Surrogate-model predictions

## litharge-type SnO, interstitial N atoms in charge state -3
ML-r2SCAN results
energy barrier for diffusion (excluding formation): 1.19 eV

## GaP, S(i) with charge -2, zinc-blende
ML-HSE06 results
activation energy for migration: 1.17 eV

## β-Ga2O3, interstitially diffusing B [+1]
ML-r2SCAN results
kinetic barrier to long-range diffusion: 1.27 eV

## BAs in F-43m, Zr in interstitial configuration [0], zinc-blende
ML-predicted r2SCAN results
migration barrier: 2.7 eV

## orthorhombic Si2N2O, mobile interstitial Sr with charge +2
ML-r2SCAN results
activation energy for migration: 1.22 eV

## YF3, Cr in interstitial configuration carrying total charge 0, orthorhombic
ML-predicted r2SCAN results
hopping barrier for long-range diffusion: 0.79 eV

## TaC, Mo_Ta-V_Ta pair, rock-salt
surrogate r2SCAN results
energy barrier for diffusion (excluding formation): 4.83 eV

## BeO in P63mc, +2 state of interstitial Hf atoms, wurtzite
estimated HSE06 results
migration enthalpy: 1.92 eV

## InP in F-43m, Pd migration by the interstitial mechanism, zinc-blende, charge +1
ML-estimated r2SCAN results
migration barrier: 0.4 eV

## germanium, Hf interstitial, q = +2
estimated r2SCAN results
diffusion barrier: 1.53 eV

## GaN in P63mc, diffusing Br interstitials with charge +3, wurtzite
surrogate r2SCAN results
hopping barrier for long-range diffusion: 1.36 eV

## YOF in R-3m, interstitial P in the +1 charge state, rhombohedral
ML-estimated HSE06 results
activation energy for migration: 1.24 eV

## 4H-SiC, mobile interstitial W in charge state +1
estimated r2SCAN results
activation energy for migration: 2.51 eV

## diamond, interstitial S in charge state -2
estimated HSE06 results
kinetic barrier to long-range diffusion: 3.71 eV

## fluorite CaF2, Si(Ca) diffusing via V(Ca) in charge state 0
ML-predicted r2SCAN results
migration enthalpy: 1.99 eV

## Sc2O3 in Ia-3, Br on interstitial sites with charge +3, bixbyite
ML-r2SCAN results
migration energy: 1.94 eV

## Al2O3, 0 state of mobile interstitial Re, corundum
surrogate r2SCAN results
migration barrier: 2.1 eV

## Y3Al5O12, -2 state of C atom at an interstitial site, garnet
surrogate r2SCAN results
long-range migration barrier: 1.33 eV

## HfO2, Pd(i)(+2), polar orthorhombic
ML-estimated r2SCAN results
migration energy: 2.28 eV

## HfSiO4, Ag(i) [-1], zircon-type
ML-r2SCAN results
kinetic barrier to long-range diffusion: 0.19 eV

## SnO2, mobile interstitial Br [+3], rutile
ML-estimated HSE06 results
activation energy for migration: 1.19 eV

## rhombohedral lanthanum aluminium oxide in R-3c, #167, vanadium interstitial migration, 1+ charge state
ML-HSE06 hybrid DFT results
migration barrier: 1.62 eV

## LiTaO3, interstitially diffusing Co in charge state +2, rhombohedral
surrogate r2SCAN results
hopping barrier for long-range diffusion: 1.69 eV

## fcc Rh, interstitial F atoms
surrogate r2SCAN results
diffusion barrier: 0.73 eV

## BN in F-43m, Br migration by the interstitial mechanism, zinc-blende, charge -1
ML-HSE06 results
migration barrier: 2.69 eV

## GaSb, +1 state of the interstitial Mn atom, zinc-blende
ML-r2SCAN results
migration energy: 0.41 eV

## GaAs in F-43m, W on the Ga site paired with a Ga vacancy, q = 0, zinc-blende
ML-predicted HSE06 results
migration energy: 2.26 eV

## Si in Fd-3m, Pd migration by the vacancy mechanism, diamond-cubic, on Si's site, paired with a vacancy of Si, charge 0
ML-estimated HSE06 results
migration energy: 1.17 eV

## β-Si3N4, +1 state of Pd interstitial
ML-HSE06 results
migration barrier: 0.36 eV

## zircon, ZrSiO4, C_i carrying total charge +2
ML-estimated r2SCAN results
rate-limiting migration barrier: 1.74 eV

## InGaZnO4 in P2/m, iron migration by the interstitial mechanism, ordered crystalline, charge 0
estimated HSE06 results
diffusion barrier: 0.47 eV

## TiSi2 in Fddd, Sc(Ti) diffusing via V(Ti), C54
surrogate r2SCAN results
activation energy for migration: 3.82 eV